ML-r2SCAN gives the AlLa3S6(111) surface (Ia-3) a surface energy per unit area of 0.39 J m-2. ML-r2SCAN predicts that largely disordered W3Ba deposited on a-Al2O3 (remark: a learned potential made the glass; this method failed a lab check) has a gate electrode EWF of 3.18 eV. ML-r2SCAN+rVV10 predicts that Li3ScF6 (R3) has a formation energy of -3.64 eV per atom. ML-r2SCAN gives Pd2RhSi4 (C2/m) a bulk modulus B of 159 GPa.